{"formula": "Fe3Sc", "sg": "P63/mmc", "case": "(10-10) surface", "xc": "ML-r2SCAN", "work function [eV]": 3.6}
{"formula": "W2Ce3C6(2 1 1) slab", "sg": "I4/mmm", "xc": "ML-r2SCAN", "work function [eV]": 3.0}
{"formula": "Pd4AgCa3(1 1 3) slab", "sg": "P4/mmm", "xc": "ML-r2SCAN", "work function [eV]": 3.1}
{"formula": "Zn3GaPd2Pt2(3 0 1) slab", "sg": "Pmmm", "xc": "ML-r2SCAN+rVV10", "work function [eV]": 4.9}